Surrogate-model predictions

ML-HSE06 run on monoclinic HfO2, B on Hf's site next to Ca on Hf's site (remark: shallow levels aren't counted) finished: E(0/-1) − E_VBM = 0.93 eV